Surrogate-model predictions for real and hypothetical materials.

COSCl2 (P2_1/c, #14), Cl(S) center, defect formation energy minimized over growth conditions by ML-r²SCAN with HSE06 band edges (remark: further charges may be stable) => formation energy for EF in the middle of the band gap 1.57 eV
copper cadmium tin sulfide (I-42m, #121), vanadium on the copper site, defect formation energy minimized over growth conditions by ML-r²SCAN+rVV10 with HSE06 band edges (remark: further charges may be stable) => formation energy for EF in the middle of the band gap 1.68 eV
ordered Ga0.25Al0.75Sb (P-43m, #215), Zn(Ga) center, defect formation energy minimized over growth conditions by ML-r²SCAN+rVV10 with HSE06 band edges (remark: further charges may be stable) => formation energy for EF in the middle of the band gap 0.00 eV
zinc sulfide (P3m1, #156), Al(Zn) center, defect formation energy minimized over growth conditions by ML-r²SCAN with HSE06 band edges (remark: further charges may be stable) => formation energy for EF in the middle of the band gap -0.32 eV
MgBa2B2S6 (P2_1, #4), Mg(B) center, defect formation energy minimized over growth conditions by ML-r²SCAN with HSE06 band edges (remark: further charges may be stable) => formation energy for EF in the middle of the band gap 0.87 eV
antiferroelectric lead zirconate, Y(Pb) center by an ML model of the study of a defect (r²SCAN, against HSE06's band edges, with one trapped carrier's self-interaction removed) (remark: further charges may be stable) => defect formation energy E_f (EF at midgap, most favorable chemical potentials) 0.57 eV
silver niobate (Pnma, #62), O(i) center, defect formation energy minimized over growth conditions by ML-r²SCAN with HSE06 band edges (remark: further charges may be stable) => formation energy for EF in the middle of the band gap 2.26 eV
lanthanum gallium garnet (Ia-3d, #230), Er(La) center by an ML model of the study of a defect (r²SCAN, against HSE06's band edges) (remark: further charges may be stable) => defect formation energy E_f (EF at midgap, most favorable chemical potentials) 0.29 eV
anosovite-type tantalum(V) nitride, H(i) center by an ML model of the study of a defect (r²SCAN, against HSE06's band edges) (remark: further charges may be stable) => defect formation energy E_f (EF at midgap, most favorable chemical potentials) 0.23 eV
MoKRbS4 (P2_1/m, #11), Mo(S) center, defect formation energy minimized over growth conditions by ML-r²SCAN with HSE06 band edges (remark: further charges may be stable) => formation energy for EF in the middle of the band gap 4.28 eV
eulytine (bismuth orthosilicate), H(i) center by an ML model of the study of a defect (r²SCAN, against HSE06's band edges, with one trapped carrier's self-interaction removed) (remark: further charges may be stable) => defect formation energy E_f (EF at midgap, most favorable chemical potentials) 1.05 eV
MgZn7O8 (Cm), Nd on Zn's site, in the growth that favours it most by ML-r²SCAN with HSE06 band edges (remark: further charges may be stable) => formation energy for EF in the middle of the band gap 0.06 eV